Surrogate-model predictions

Q: What does ML-HSE06 give for a complex of the Pd_Si substitutional defect and the Cu_i defect at nearest-neighbour separation in silicon (remark: shallow levels aren't counted)?
A: The thermodynamic 0/-1 level above the valence band is 0.85 eV.

Q: What does ML-HSE06 give for a vacancy of O next to interstitial vanadium (V, which isn't a vacancy) in MgO (Fm-3m)?
A: The binding energy E_b for (V_O-vanadium_i)^{•••••} formed from V_O^{••} + vanadium_i^{•••} (energy released on pairing) is -2.06 eV.

Q: What does ML-predicted HSE06 give for the nearest-neighbour pair of W occupying one In site and the Mo-on-In substitution in bixbyite In2O3 (Ia-3)?
A: The defect-pair binding energy for Mo_In(+2) + W_In(+3) → Mo_In–W_In(+5) is -1.87 eV.

Task: estimate the estimated HSE06 result for the Sb_Ge substitutional defect next to an interstitial Fe atom in Ge-I.
Answer: charge-neutral pair binding energy 0.02 eV

Q: What does ML-estimated HSE06 give for a single Te atom replacing F as a nearest neighbour of a single Sc atom replacing Ca in fluorite CaF2 (remark: shallow levels aren't counted)?
A: The transition level below conduction band (+4/+2) is 7.61 eV.

Task: estimate the ML-predicted HSE06 result for a nearest-neighbor pair of substitutional nitrogen on the oxygen sublattice and a N_O substitution in fluorite CeO2 (remark: shallow levels aren't counted).
Answer: +8/+6 ionization level above the VBM 0.73 eV

Task: estimate the ML-predicted HSE06 result for one Ge atom in place of a host Ga atom adjacent to the N interstitial in monoclinic Ga2O3.
Answer: binding energy (positive if they attract) (Ge_Ga(+1) + N_i(-1) → Ge_Ga–N_i(0)) 0.63 eV

Q: What does ML-HSE06 give for one As atom in place of a host In atom immediately neighbouring the N-on-P substitution in ZB InP (remark: shallow levels aren't counted)?
A: The +2/+1 level, VBM-referenced is 0.27 eV.

Task: estimate the estimated HSE06 result for a nearest-neighbor pair of Ti replacing a Si atom and a Na atom occupying a Si site in beta-Si3N4.
Answer: binding energy in the neutral charge state 0.52 eV

Q: What does ML-predicted HSE06 give for the nearest-neighbour pair of the Sn-on-Hf substitution and interstitial K in monoclinic HfO2?
A: The association energy for Sn_Hf(0) + K_i(+1) → Sn_Hf–K_i(+1) is 0.22 eV.

Q: What does ML-r2SCAN give for the B interstitial in the 0 charge state in SiO2 (P3221) (α-quartz)?
A: The migration energy is 1.44 eV.

Task: estimate the ML-predicted HSE06 result for a complex of substitutional As on the Al sublattice and an extra, interstitial H atom in rhombohedral LaAlO3 (remark: shallow levels aren't counted).
Answer: transition level for +3/+1 relative to the VBM 3.09 eV

Task: estimate the surrogate HSE06 result for a complex of Be in place of one Zr atom and substitutional Ga on the Hf sublattice in HfZrO4 (Pc) (an ordered alloy).
Answer: binding energy evaluated at the host's own trapped hole's level 0.92 eV

Q: What does ML-estimated HSE06 give for the P-on-Al substitution adjacent to a single H interstitial in sapphire (Al2O3) (remark: shallow levels aren't counted)?
A: The transition level below conduction band (+1/-1) is 2.81 eV.

Task: estimate the ML-estimated r2SCAN result for the interstitial W atom carrying total charge +5 in rutile SnO2.
Answer: long-range migration barrier 1.48 eV

Q: What does ML-predicted HSE06 give for Ge interstitial in charge state -2 in CdTe (zinc-blende)?
A: The migration barrier is 0.83 eV.

Q: What does ML-HSE06 give for W on In's site next to interstitial Fe in InGaZnO4 (P2/m) (an ordered alloy)?
A: The complex binding energy with E_F at mid-gap is -0.94 eV.

Q: What does ML-estimated HSE06 give for the Be interstitial and one Al atom in place of a host N atom side by side in wurtzite AlN (remark: shallow levels aren't counted)?
A: The transition level above valence band (+6/+4) is 1.14 eV.

Task: estimate the ML-HSE06 result for N on the C sublattice and the Ga_C substitutional defect on neighbouring sites in diamond (C) (remark: shallow levels aren't counted).
Answer: 0/-1 level, VBM-referenced 4.8 eV

Q: What does surrogate HSE06 give for the As_O-K_i complex in hexagonal La2O3?
A: The binding energy for As_O(+3) + K_i(+1) → As_O–K_i(+4) is -0.1 eV.

Task: estimate the estimated HSE06 result for the Si_Zn-Na_i pair in zinc-blende ZnTe (remark: shallow levels aren't counted).
Answer: ε(+1/-1) above the valence band maximum 1.8 eV

Task: estimate the ML-predicted HSE06 result for Si at a W site beside a Be_W substitution in bulk 2H-WS2.
Answer: binding energy (positive if they attract) (between neutral defects) 0.68 eV

Task: estimate the ML-estimated HSE06 result for a vacant Ge site immediately neighbouring the K-on-Ge substitution in SiGe, ordered as zinc blende (the real alloy is random) (remark: shallow levels aren't counted).
Answer: transition level above valence band (+1/0) 0.28 eV

Q: What does ML-estimated r2SCAN give for interstitial Mn diffusion in Sc2O3 (Ia-3) (bixbyite, charge 0)?
A: The kinetic barrier to long-range diffusion is 0.91 eV.